# Output of a DFT surrogate for known or invented materials (not simulated directly)

Compound, Space group, Functional, Estimated energy band gap [eV]
ScNb3O9, "P-6c2, No. 188", ML-r2SCAN, 4.03
MnB2O4, I-42d, ML-r2SCAN+rVV10, 3.62
K5MgSbSe2, "P-1, No. 2", ML-r2SCAN+rVV10, 1.19
LiSr2Ge6, "Amm2, No. 38", ML-r2SCAN, 0.00